The following values are all machine-learning estimates of the named functional's results, rather than calculations or measurements. Some random noise has been added.

For the Al_Si substitutional defect in the interfacial region of VRh/Si(001) (remark: an idealized interface), surrogate r2SCAN gives the bulk-to-interface transfer energy (dopant energy at the best interface site minus that in the semiconductor) as -1.4 eV.
If you need the segregation energy (best interface site versus semiconductor bulk, negative values favour pile-up) for interstitial Hf in the interfacial region of amorphous Si0.7Ge0.3O2/Si(001) (remark: an idealized interface; a learned potential made the glass), surrogate r2SCAN gives about -3.27 eV.
Applied to substitutional Ru on the In site as a nearest neighbour of S occupying one O site in In2O3 (Ia-3) (remark: all defects neutral), surrogate HSE06 gives the binding energy as 0.4 eV.
For the LaSi2 (ThSi2 type)/Ge(001) interface with interstitial Ru (remark: an idealized interface), the segregation energy (best interface site versus semiconductor bulk, negative values favour pile-up) at the surrogate r2SCAN level of theory is -3.03 eV.
For a single Cu interstitial at the buried interface of amorphous SiO2-covered Si(001) (remark: an idealized interface; a learned potential made the glass), the bulk-to-interface transfer energy (dopant energy at the best interface site minus that in the semiconductor) expected from surrogate r2SCAN is 0.11 eV.
For a system consisting of a defect pair in HfO2 (P21/c) with the Mn_i defect next to interstitial Sc (remark: all defects neutral), the surrogate HSE06 pairwise binding energy is 0.41 eV.
The entry for the Ti_i defect next to interstitial Mn in θ-Al2O3 records the surrogate HSE06 neutral-state binding energy as 2.6 eV.
Entry for Bi on the O sublattice in the first coordination shell of the P-on-O substitution in Cu2O (Pn-3m): surrogate HSE06 neutral complex binding energy = 0.57 eV.
Modelling the nearest-neighbour configuration of the Zn interstitial and substitutional P on the O site in cuprite Cu2O with surrogate HSE06, one finds that the defect binding energy (pair and separate parts all uncharged, positive means bound) is 2.0 eV.
The surrogate r2SCAN functional places the segregation energy per atom (most stable interface position minus a position inside the semiconductor) for the As-on-Si substitution at the buried interface of Hf5Ge3 (Mn5Si3 type)-covered SiGe(110) (remark: an idealized interface) at about -0.9 eV.
Within the surrogate r2SCAN+rVV10 approximation, the separation energy per unit area (after relaxation, impurity kept on the side that minimizes the energy) for the V(110)/YOF(0001) (rhombohedral oxyfluoride structure) interface after the addition of 10.1 atoms of C per square nanometre (remark: this method failed a lab check: a work of adhesion's change between two substrates) takes the value 0.72 J/m².
The surrogate r2SCAN number for the film-substrate work of separation (including relaxation, with the impurity remaining on the surface where it is more stable) of the Rh(111)/monoclinic tungsten trioxide-type WO3(010) junction incorporating Si at a coverage of 1/3 ML (remark: not checked against measurements) is 1.25 J/m2.
For the Au(001)/IrO2(100) (rutile structure) stack with a sheet density of 1.1e15 O atoms per cm² between the layers (remark: this method has passed no lab check, and failed one on pairs that react), surrogate r2SCAN+rVV10 gives the interfacial work of separation as about 1.8 J/m².
